Estimated by a model fitted to DFT

{"formula": "monoclinic ZrO₂", "case": "scandium-sodium pair (Sc_Zr–Naᵢ)", "xc": "surrogate HSE06", "complex binding energy for Sc_Zr[1−] + Naᵢ[1+] → (Sc_Zr-Naᵢ)[0] (isolated defects minus complex) [eV]": 0.48}